Estimates for ideal, clean interfaces

| crystal | functional | remark | work of separation [J/m²] |
|---|---|---|---|
| NdB₆(111)/Zr₃Al₃C₅(0001) interface | surrogate r2SCAN+rVV10 | - | 2.3 |
| Al(001) on ZrO2(111) (baddeleyite structure) | surrogate r2SCAN+rVV10 | this method failed a lab check: a work of adhesion's change between two substrates | 1.1 |
| Ti₂N(210)/Ta₂N(11-2-1) interface | surrogate r2SCAN+rVV10 | - | 4.8 |
| ScGe₂(010)/Zr₃Te(110) interface | surrogate r2SCAN+rVV10 | - | 4.3 |